formula & space group & system & method & remark & result \\
\hline
RuB2 on ZnO(10-10) & - & - & ML-r2SCAN & - & interface energy 1.33 J m⁻² \\
PuScB$_4$ & P6/mmm & (0001)-oriented surface & ML-r2SCAN & - & r2SCAN E$_{ad}$(H$_2$O) -1.23 eV \\
Al$_2$Ta$_3$ & R$\bar{3}$m & - & ML-r2SCAN+rVV10 & - & shear modulus μ 75 GPa \\
RbKHgBr$_4$ & P2$_1$/m & - & ML-r2SCAN+rVV10 & - & formation enthalpy -1.37 eV per atom \\
La3Y3Pb2O10 & P21/m & - & ML-r2SCAN & - & estimated band gap 0.95 eV \\
MnNbN$_2$ & Cmcm & - & ML-r2SCAN+rVV10 & - & estimated band gap 0.00 eV \\
Ni(BF$_4$)F & C2/c & - & ML-HSE06 & - & estimated band gap 5.96 eV \\
amorphous boron silicon titanium zirconium oxide (B$_{0.35}$Si$_{0.25}$Ti$_{0.23}$Zr$_{0.17}$O$_{1.825}$) & - & - & ML-r2SCAN+rVV10 & a learned potential made the glass & elastic modulus (E) 67 GPa \\